crystalline CuPt gate on a-ZrO$_{2}$, with 2 O/nm² at the interface / ML-DFT (r2SCAN) (remark: a learned potential made the glass) / unrelaxed work of separation: 1.86 J/m²
crystalline Mo$_{3}$VN$_{4}$ gate on a-HfO$_{2}$, with 4.5 O/nm² at the interface / ML-DFT (r2SCAN) (remark: a learned potential made the glass) / unrelaxed work of separation: 3.60 J/m²
Ir3W on amorphous ZrO2 / ML-DFT (r2SCAN) (remark: a learned potential made the glass) / unrelaxed work of separation: 2.32 J/m²
crystalline Re$_{3}$Ca gate on a-HfO$_{2}$ / ML-DFT (r2SCAN) (remark: a learned potential made the glass) / unrelaxed work of separation: 3.53 J/m²
Re$_{3}$Zr gate on a-ZrO$_{2}$, with 4.5 O/nm² at the interface / ML-DFT (r2SCAN) (remark: a learned potential made the glass) / unrelaxed work of separation: 3.87 J/m²
crystalline NbTc gate on a-HfO$_{2}$, with 2 O/nm² at the interface / ML-DFT (r2SCAN) (remark: a learned potential made the glass) / unrelaxed work of separation: 2.96 J/m²
Cu$_{3}$Co gate on a-HfO$_{2}$ / ML-DFT (r2SCAN) (remark: a learned potential made the glass) / unrelaxed work of separation: 1.37 J/m²
TiMg gate on a-Al$_{2}$O$_{3}$ / ML-DFT (r2SCAN) (remark: a learned potential made the glass) / unrelaxed work of separation: 1.97 J/m²
YSc gate on a-Al$_{2}$O$_{3}$ / ML-DFT (r2SCAN) (remark: a learned potential made the glass) / unrelaxed work of separation: 4.33 J/m²
crystalline Cd$_{3}$NbC$_{4}$ gate on a-ZrO$_{2}$ / ML-DFT (r2SCAN) (remark: a learned potential made the glass) / unrelaxed work of separation: 1.49 J/m²
largely disordered ScTc gate on a-Al$_{2}$O$_{3}$ / ML-DFT (r2SCAN) (remark: a learned potential made the glass) / unrelaxed work of separation: 4.43 J/m²
nitinol gate on a-HfSiO$_{4}$ / ML-DFT (r2SCAN) (remark: a learned potential made the glass) / unrelaxed work of separation: 2.34 J/m²
crystalline Pd$_{3}$TaN$_{4}$ gate on a-SiO$_{2}$ / ML-DFT (r2SCAN) (remark: a learned potential made the glass) / unrelaxed work of separation: 0.73 J/m²
Ti$_{3}$Be gate on a-HfO$_{2}$, with 2 O/nm² at the interface / ML-DFT (r2SCAN) (remark: a learned potential made the glass) / unrelaxed work of separation: 4.02 J/m²
Hf$_{3}$In gate on a-HfO$_{2}$, with 4.5 O/nm² at the interface / ML-DFT (r2SCAN) (remark: a learned potential made the glass) / unrelaxed work of separation: 3.55 J/m²
La$_{3}$Si gate on a-SiO$_{2}$ / ML-DFT (r2SCAN) (remark: a learned potential made the glass) / unrelaxed work of separation: 2.74 J/m²